{"compound": "NaRbGeS3", "space_group": "C2/c, monoclinic", "method": "ML-hybrid DFT (HSE06)", "estimated minimum vertical gap between the valence and conduction bands [eV]": 3.28}
{"compound": "CuCoHfCl8", "space_group": "P1, triclinic", "method": "ML-r2SCAN+U+rVV10", "estimated minimum vertical gap between the valence and conduction bands [eV]": 0.92}
{"compound": "Ba3O4H2", "space_group": "P-421c, tetragonal", "method": "ML-hybrid DFT (HSE06)", "estimated minimum vertical gap between the valence and conduction bands [eV]": 4.53}
{"compound": "Cu3Hf4Sr15Sb6O41", "space_group": "Cmc21, orthorhombic", "method": "ML-DFT (r2SCAN)", "estimated minimum vertical gap between the valence and conduction bands [eV]": 1.23}
{"compound": "CsK2RbZr2S6", "space_group": "P21/m", "method": "ML-r2SCAN+rVV10", "estimated minimum vertical gap between the valence and conduction bands [eV]": 2.12}
{"compound": "AgYBaSe2S", "space_group": "Cmcm, orthorhombic", "method": "ML-DFT (r2SCAN)", "estimated minimum vertical gap between the valence and conduction bands [eV]": 2.06}
{"compound": "Cs2SnI6O18", "space_group": "R-3, rhombohedral", "method": "ML-hybrid DFT (HSE06)", "estimated minimum vertical gap between the valence and conduction bands [eV]": 4.72}
{"compound": "Rh2SrS4", "space_group": "P21/m, monoclinic", "method": "ML-DFT (r2SCAN)", "estimated minimum vertical gap between the valence and conduction bands [eV]": 1.07}